| Compound | Symmetry | Method | Result |
|---|---|---|---|
| orthorhombic Li$_{2}$Y$_{2}$ZnGaAg$_{4}$ | Amm2 | ML-DFT (r2SCAN) | interband ε2 (0.75 eV) 55 |
| PtBe3 | R-3m | ML-DFT (r2SCAN) | highest plasma frequency 6.45 eV |
| R-3m TlBiTe2(11-20) on P-4m2 Ga2AsP(001) [zincblende (100)], fit 4 | - | ML-r²SCAN+rVV10 with HSE06 band edges | conduction offset (film less substrate) -1.62 eV |
| Lu5AgTe8 | I-4 | ML-r²SCAN+rVV10 shifted to the HSE06 gap | refractive index at 589 nm (along c) 3.78 |